Estimates, from a fitted model

# ML-estimated volume per atom [Å³]; ML-estimated enthalpy of formation [eV/at.]; ML-estimated θ_D [K]; ML-estimated thermal conductivity [W/(m K)]; ML-estimated Young's modulus [GPa]
ZnC₆N₅H₅O₂ is 11.10 -0.12 270 2.25 19
Cl₆Ge₂O₄RuSe₄ is 24.4 -0.9 170 1.37 21
H₇Mn₅O₁₄Si₄Tm₂ is 11.16 -2.2 450 2.06 100
Cs3W6As10O38 is 15.34 -1.8 280 1.86 68
K₀.₇Na₀.₃Fe₃S₃H₄O₁₂F₂ is 11.54 -1.6 410 1.86 60
BI₅KRb is 41.6 -0.9 98 0.442 11
C₃H₅O₆PbS is 10.82 -0.9 280 1.11 34
Sr2FeLiPb2O6 is 15.32 -2.1 290 1.44 90
BiO₆TiV is 12.84 -2.4 390 1.77 120
BiMo₂NaO₈ is 13.60 -1.9 300 1.40 76
Ag₈CsH₈P₂W (No. 121) is 15.13 0.04 190 0.73 43
CuO₄PrSr is 13.23 -2.5 420 2.91 170
YbTaS4 (I41/acd) is 21.5 -1.5 240 1.73 75
DyScTe3O9 is 14.83 -2.2 300 1.23 80
Dy₉O₅Ru₅ is 18.01 -1.8 270 7.3 130
Cu₅Hf₃ is 15.57 -0.16 280 21.1 130
KZnFe2P3O12 (P212121) is 12.51 -2.3 510 3.49 120
C₄ClIN₂S₂ is 20.0 0.29 170 1.78 14
F₄I₅Ta₂ is 28.0 -1.7 130 1.02 30
Ce₂Ge₀.₉₈Si₀.₀₂TeO₄ is 17.09 -2.9 320 2.38 110
SbH₃CNOF₉ is 12.06 -1.7 200 0.86 16
Sb₃H₂C₈S₂O₈ is 15.12 -0.57 220 1.93 22
PPtTe is 20.3 -0.47 280 6.8 140
As₅Dy₉S₅ is 23.6 -2.0 290 12.4 120